Surrogate-model predictions for possibly hypothetical materials (not calculations).

formula & symmetry & case & method & ΔE$_{f}$ [eV] \\
\hline
Y7C2Bi3 & Cmmm & neutral C vacancy, C-rich & ML-r2SCAN meta-GGA & 1.6 \\
orthorhombic Ag$_{3}$Co & Pnma & neutral vacant cobalt site, cobalt chemical potential at its upper limit & ML-r2SCAN meta-GGA & 0.6 \\
hexagonal Rh$_{3}$Ni$_{2}$Sr & P6/mmm & neutral vacant strontium site, strontium chemical potential at its upper limit & ML-r2SCAN meta-GGA & 4.4 \\
(TaO)2(SeO3)3 & P21/c & neutral O vacancy, O-rich & ML-r2SCAN meta-GGA & 2.7 \\
monoclinic InBiS$_{3}$ & P2$_{1}$/m & neutral vacant sulfur site, sulfur chemical potential at its upper limit & ML-r2SCAN meta-GGA & 1.8 \\
orthorhombic Cu$_{5}$Pd$_{5}$Dy$_{2}$ & Cmmm & neutral vacant copper site, copper chemical potential at its upper limit & ML-r2SCAN meta-GGA & 1.0 \\
Ba4Sn5RhW2 & Pmmm & neutral Sn vacancy, Sn-rich & ML-r2SCAN meta-GGA & 1.8 \\
orthorhombic AlReSi & Fdd2 & neutral vacant silicon site, silicon chemical potential at its upper limit & ML-r2SCAN+rVV10 & 2.9 \\